A fitted model's guesses for possibly hypothetical materials

ML-r2SCAN run on Al₂CaO₄ (1 0 0) in No. 14 finished: valence band maximum below the vacuum level = 5.4 eV